Crystal, Symmetry, System, Theory, Remark, Result
Mg3Zn9Ge2O16, C2/c, (11-1) surface, ML-r²SCAN, -, E_surf 1.20 J m-2
CsAg5Te3, P4_2/mnm, "substitutional platinum impurity at the silver site (Pt_Ag), at the defect's most favorable μ limit", ML-r2SCAN+rVV10 with HSE06 band edges, further charges may be stable, formation energy with the Fermi level at midgap 1.02 eV
LaAl4P4Pd4, P422, -, ML-r²SCAN, -, G 48.1 GPa
SrSnO3, Pnma, "O migration by the vacancy mechanism, charge: -2, path: the easiest", ML-r2SCAN on a learned potential's paths, -, Em 0.75 eV
MoO3, Im-3, -, ML-HSE, -, high-frequency relative permittivity 7.20
(010)-oriented TmPd2Au surface, Cmc2_1, -, ML-r²SCAN, -, E_ads of OH (r2SCAN) -0.88 eV
tantalum oxynitride glass (N/(N+O) = 0.3), -, -, ML-r2SCAN with HSE06's shift, a learned potential made the glass; this method failed a lab check, estimated Tauc band gap 3.46 eV
CaF2(111)–Rh(001) interface, -, -, ML-r2SCAN+rVV10, this method failed a lab check, work of separation 0.59 J m-2
Ag2HgPdS4, Pc, "silver–mercury anti-site defect pair, charge: 0", ML-r²SCAN, -, formation energy of a close antisite pair 0.02 eV
Hf, P6_3/mmc, dilute Ta impurity, ML-r²SCAN, -, ΔH_sol (elemental solute reference) 0.67 eV
(20-1)-oriented Ca2MgIrO6 surface, C2/m, -, ML-r2SCAN+rVV10, -, E_surf 1.58 J m-2
Ca3TeO6, R-3, -, ML-r²SCAN, -, high-frequency relative permittivity 3.21
crystalline TiZrN2 on amorphous Al2O3, -, -, ML-r²SCAN, a learned potential made the glass; this method failed a lab check, effective work function 3.21 eV
In0.9375Al0.0625As0.875Sb0.125/Ga0.5In0.5As heterostructure on GaAs(001), -, -, ML-HSE06+SOC, this method failed a lab check, band offset CBM(In0.5Ga0.5As) − CBM(In0.9375Al0.0625As0.875Sb0.125) 0.16 eV
β-Ga0.75Al1.25O3/β-Ga0.5Al1.5O3 heterostructure on β-In0.25Ga1.75O3(010), -, -, an ML model of a dielectric-dependent hybrid+SOC, this method failed a lab check, band offset VBM(β-Al1.25Ga0.75O3) − VBM(β-Al1.5Ga0.5O3) 0.08 eV
CaF2(111)–Ni(001) interface, -, -, ML-r2SCAN+rVV10 with HSE06 band edges, -, barrier height ΦBn 3.67 eV
K3Co2PaO6, C2/m, "(11-1) surface, from the bulk band edges", ML-r2SCAN+U, -, ionization energy 3.60 eV
ZrMnSi, P-62m, -, "ML-r2SCAN, quasi-harmonic to first order", -, average linear CTE at 300 K (r2SCAN) 9.0 ×10⁻⁶ K⁻¹
(001)-oriented ordered K0.25Na1.75BeGeSe4 surface, I-42m, from the bulk band edges, ML-HSE, -, ionization energy 5.32 eV
Mg2GaPN4, Pmn2_1, "hydrogen interstitial (H_i), at the defect's most favorable μ limit", ML-r2SCAN with HSE06 band edges, further charges may be stable, formation energy with the Fermi level at midgap 1.52 eV
CaTiTeO6, P312, Au on O's site, ML-r2SCAN with HSE06 band edges, further charges may be stable, (−1/0) charge transition level above the VBM 3.27 eV
amorphous Si0.8Be0.2O1.8 on InGaAs2, -, -, ML-r2SCAN with hybrid band edges, a learned potential made the glass; this method failed a lab check, conduction band offset (barrier for electrons) 4.71 eV
(001)-oriented La2Pr3Mn6Al2Zn2Ga3 surface, Pmmm, -, ML-r²SCAN, -, E_surf 1.19 J m-2
β-In0.25Ga1.75O3/β-Al1.25Ga0.75O3 on β-Al0.5Ga1.5O3(001), -, -, an ML model of a dielectric-dependent hybrid+SOC, this method failed a lab check, band offset CBM(β-Al1.25Ga0.75O3) − CBM(β-In0.25Ga1.75O3) 1.33 eV
W3Fe on amorphous Al2O3, -, -, ML-r²SCAN, a learned potential made the glass, unrelaxed work of separation 2.51 J m-2
SrAlO(BO3), C2/m, "aluminum-on-boron antisite (Al_B), at the defect's most favorable μ limit", ML-r2SCAN with HSE06 band edges, further charges may be stable, formation energy with the Fermi level at midgap 1.46 eV
cubic NiO(100) on cubic CdTe(111)B, -, -, ML-r2SCAN+rVV10 with HSE06 band edges, -, band offset VBM(NiO) − VBM(CdTe) -0.95 eV
(010)-oriented NaGeNbO5 surface, Cc, -, ML-r2SCAN+rVV10, -, ionization energy 6.81 eV
LaWN3, P4mm, -, ML-r²SCAN, -, estimated band gap 0.05 eV
glassy Ca0.76Zr0.19Nb0.05, -, -, ML-r²SCAN, a learned potential made the glass; the modulus is about 15% above a fully relaxed glass's, Young modulus 20.4 GPa
WNiGa2, F-43m, -, ML-r²SCAN, -, formation energy from the elements 0.06 eV per atom
YNi12B6, R-3m, "nickel–yttrium anti-site defect pair, charge: 0", ML-r²SCAN, -, formation energy of a close antisite pair 4.15 eV